Estimates, from a fitted model

For each compound: ML-estimated bandgap [eV]; ML-estimated total thermal conductivity [W/(m K)]; ML-estimated formation enthalpy [eV/atom]; ML-estimated Debye temperature Θ_D [K]; ML-estimated highest optical phonon frequency [cm⁻¹]
KRb2I2Br2 | 3.49 0.53 -1.69 110 150
CsTl0.84Br3 | 1.97 0.331 -1.29 110 164
GdSb3WSO11 | 3.12 1.33 -2.00 290 1025
K2Mg2S1.2W1.8O12 | 4.23 1.77 -2.32 350 1168
SrCu2SiP4 | 1.00 6.1 -0.51 360 467
Sr2SmAl3O8 | 6.02 2.06 -3.51 480 856
P63mc Si0.75P0.25C | 2.97 119 -0.33 1000 912
InAs0.84Sb0.16 | 0.24 7.7 -0.26 240 220
SrGeN2 | 3.36 6.8 -0.79 400 826
Bi1.45Gd0.55Se3 | 0.52 0.77 -0.78 180 182
Ce15Ni8N25 | 0.90 7.8 -1.35 420 602
Ag3AsO0.3S2.7 | 2.05 0.278 -0.20 140 473
Rb2CdSe2(H2O)2 | 2.97 1.08 -1.03 180 2415
SrAg1.92Li0.08SnO4 | 2.42 1.81 -1.60 280 670
Li0.4La0.6TiO3 | 3.59 2.03 -3.41 530 873
K2Ag2Te4Pb (Fddd, No. 70) | 0.72 0.449 -0.53 130 170